Note: every value here is a machine-learned estimate of the named method's result; none was calculated or measured. Some random noise has been added.

The surrogate HSE functional places the pairing energy for neutral pair from neutral constituents (energy cost of separating the pair) for interstitial F next to interstitial Ti in ceria (CeO2) (Fm-3m) at 2.56 eV.
Estimated binding energy of the complex (neutral defects, energy released on pairing) for a pair made of interstitial tungsten and nitrogen incorporated on the oxygen sublattice (W_{i}–N_{O}) in rutile (O2Ti) (surrogate HSE): about 3.4 eV.
The surrogate HSE result for the total complex binding energy (summed formation energies of the neutral constituents minus that of the neutral cluster) of the Bi2Sb2V complex in elemental silicon (Si) is 6.6 eV.
The value we adopt for the surrogate r²SCAN+rVV10 separation energy per unit area (after relaxation, impurity kept on the side that minimizes the energy) of an interface holding C at 12.7 atoms per nm² between Cu(111) and YB₆(111) (calcium hexaboride structure) (remark: this method has passed no lab check, and failed one on pairs that react) is 1.6 J/m2.
The table lists the surrogate HSE binding energy (positive if they attract) (between neutral defects) for an interstitial chlorine atom neighboring an interstitial boron atom in tetragonal strontium titanium trioxide (No. 140) as 3.8 eV.
With surrogate HSE, the binding energy (positive if they attract) (between neutral defects) for a Li interstitial defect complexed with a substitutional Sb impurity at the N site (Li_{i}–Sb_{N}) in hexagonal BN is 0.01 eV.
The table lists the surrogate r²SCAN+rVV10 work of separation (relaxed separated slabs minus the joined interface, per unit area, with the impurity on its preferred side) for a film of CuAu(101) on TaC(001) (rock salt structure) with a sheet density of 5.0e14 O atoms per cm² at the interface (remark: this method has passed no lab check, and failed one on pairs that react) as about 1.2 J/m2.
In the case of the Mn_i–F_i pair in ZnTe (F-43m, #216), the association energy (energy cost of separating the pair) for neutral pair from neutral constituents from surrogate HSE is about 1.95 eV.
When an extra Mo atom between lattice sites sitting between the ReSi film and the Si(111) surface (remark: an idealized interface) is treated with surrogate r²SCAN, the interfacial dopant segregation energy is about -1.98 eV.
Density functional theory with surrogate r²SCAN puts the segregation energy (final minus initial energy as the dopant leaves the semiconductor interior for the best interface site) for the B_Si substitutional defect at the interface between Bi and Si(111) (remark: an idealized interface) at -0.3 eV.
Modelling the P-Cd pair (P(Ca)–Cd(Ca)) in cubic CaF2 with surrogate HSE, one finds that the E_b (neutral defects, positive = bound) is 1.2 eV.
Going by surrogate HSE, the interstitial binding energy (relative to the existing neutral cluster and a distant neutral interstitial, positive if bound) for a single Ru interstitial attached to a monovacancy with four P substituted in its first shell in germanium should be about 4.1 eV.
